Within an ML model of the study of a defect (r2SCAN+rVV10, against HSE06's band edges), interstitial magnesium in BiSbTe3 in P2/m (remark: further charges may be stable) is found to have a defect formation enthalpy at mid-gap EF under the growth conditions most favourable to the defect of 1.08 eV.